{"compound": "non-crystalline Si0.96Sr0.04O1.96", "method": "an ML model of a learned potential", "density [g cm⁻³]": 2.28}
{"compound": "amorphous SiO2–TiO2 (87 mol% SiO2, 13 mol% TiO2)", "method": "an ML model of a learned potential", "density [g cm⁻³]": 2.26}
{"compound": "non-crystalline Ga0.24Ge0.21Se0.55", "method": "an ML model of a learned potential", "density [g cm⁻³]": 4.64}
{"compound": "non-crystalline Ge0.16As0.08Te0.67Se0.09", "method": "an ML model of a learned potential", "density [g cm⁻³]": 5.24}
{"compound": "amorphous Sb82Y18 oxide", "method": "an ML model of a learned potential", "density [g cm⁻³]": 4.55}
{"compound": "amorphous As72Al18Ti10 oxide", "method": "an ML model of a learned potential", "density [g cm⁻³]": 3.40}
{"compound": "amorphous Sr46Se43Y11 oxide", "method": "an ML model of a learned potential", "density [g cm⁻³]": 4.21}
{"compound": "non-crystalline Ge0.12As0.15Te0.37Se0.36", "method": "an ML model of a learned potential", "density [g cm⁻³]": 4.76}